Surrogate-model predictions

[ML-estimated HSE06] hafnium oxide (Pca2_1, #29), K(i)–Mo(Hf) complex: complex binding energy ((Mo(Hf)-K(i))^{3-} formed from Mo(Hf)^{4-} + K(i)^{+}, isolated defects minus complex) = 1.55 eV
[surrogate HSE06] 4H-silicon carbide, Pt(C)–Al(Si) complex (remark: shallow levels aren't counted): charge-state transition level (0/+) referenced to the VBM = 1.27 eV